Within ML-DFT-r2SCAN, NbSn in contact with a-Al2O3, with 4.5 interfacial O atoms per nm² (remark: a learned potential made the glass; this method failed a lab check) is found to have an effective work function of 4.71 eV. crystalline NbPt in contact with a-Al2O3 was studied in ML-DFT-r2SCAN (remark: a learned potential made the glass; this method failed a lab check), where its effective work function equals 4.52 eV. crystalline HfNbC2 in contact with a-HfSiO4, with 2 interfacial O atoms per nm² was studied in ML-DFT-r2SCAN (remark: a learned potential made the glass; this method failed a lab check), where its effective work function equals 5.50 eV. crystalline Sb3Mg in contact with a-Al2O3 was studied in ML-DFT-r2SCAN (remark: a learned potential made the glass; this method failed a lab check), where its effective work function equals 4.07 eV. Within ML-DFT-r2SCAN, Nb3Ti in contact with a-HfO2, with 4.5 interfacial O atoms per nm² (remark: a learned potential made the glass; this method failed a lab check) is found to have an effective work function of 3.85 eV. Pb3Tl in contact with a-ZrO2 was studied in ML-DFT-r2SCAN (remark: a learned potential made the glass; this method failed a lab check), where its effective work function equals 4.05 eV. Within ML-DFT-r2SCAN, crystalline TaPbN2 in contact with a-ZrO2, with 2 interfacial O atoms per nm² (remark: a learned potential made the glass; this method failed a lab check) is found to have an effective work function of 4.21 eV. Within ML-DFT-r2SCAN, crystalline HfTaN2 in contact with a-HfO2, with 2 interfacial O atoms per nm² (remark: a learned potential made the glass; this method failed a lab check) is found to have an effective work function of 4.53 eV. largely disordered Zn3Pt in contact with a-HfO2 was studied in ML-DFT-r2SCAN (remark: a learned potential made the glass; this method failed a lab check), where its effective work function equals 4.01 eV. largely disordered CaMg in contact with a-Al2O3 was studied in ML-DFT-r2SCAN (remark: a learned potential made the glass; this method failed a lab check), where its effective work function equals 3.17 eV. largely disordered LaRe in contact with a-HfO2, with 4.5 interfacial O atoms per nm² was studied in ML-DFT-r2SCAN (remark: a learned potential made the glass; this method failed a lab check), where its effective work function equals 3.31 eV. Be3Tc in contact with a-Al2O3 was studied in ML-DFT-r2SCAN (remark: a learned potential made the glass; this method failed a lab check), where its effective work function equals 3.80 eV. OsSr in contact with a-Al2O3, with 7 interfacial O atoms per nm² was studied in ML-DFT-r2SCAN (remark: a learned potential made the glass; this method failed a lab check), where its effective work function equals 3.36 eV. Within ML-DFT-r2SCAN, crystalline ZrMoN2 in contact with a-ZrO2, with 7 interfacial O atoms per nm² (remark: a learned potential made the glass; this method failed a lab check) is found to have an effective work function of 4.79 eV. TcSi3 in contact with a-ZrO2 was studied in ML-DFT-r2SCAN (remark: a learned potential made the glass; this method failed a lab check), where its effective work function equals 3.91 eV. Within ML-DFT-r2SCAN, crystalline W3MoN4 on amorphous Al2O3 with 7 O/nm² between them (remark: a learned potential made the glass; this method failed a lab check) is found to have an effective work function of 5.77 eV. Within ML-DFT-r2SCAN, NbSi3 in contact with a-ZrO2, with 2 interfacial O atoms per nm² (remark: a learned potential made the glass; this method failed a lab check) is found to have an effective work function of 3.92 eV. crystalline Pt3V on amorphous HfSiO4 was studied in ML-DFT-r2SCAN (remark: a learned potential made the glass; this method failed a lab check), where its effective work function equals 5.19 eV. largely disordered Ca3Ir in contact with a-ZrO2 was studied in ML-DFT-r2SCAN (remark: a learned potential made the glass; this method failed a lab check), where its effective work function equals 3.51 eV. Within ML-DFT-r2SCAN, crystalline Ti3HfC4 in contact with a-ZrO2 (remark: a learned potential made the glass; this method failed a lab check) is found to have an effective work function of 4.65 eV. crystalline NbC in contact with a-SiO2 was studied in ML-DFT-r2SCAN (remark: a learned potential made the glass; this method failed a lab check), where its effective work function equals 4.05 eV. crystalline WZrC2 in contact with a-ZrO2, with 7 interfacial O atoms per nm² was studied in ML-DFT-r2SCAN (remark: a learned potential made the glass; this method failed a lab check), where its effective work function equals 3.91 eV. crystalline Rh in contact with a-ZrO2, with 2 interfacial O atoms per nm² was studied in ML-DFT-r2SCAN (remark: a learned potential made the glass; this method failed a lab check), where its effective work function equals 5.13 eV. Sn3Au in contact with a-Al2O3 was studied in ML-DFT-r2SCAN (remark: a learned potential made the glass; this method failed a lab check), where its effective work function equals 4.28 eV.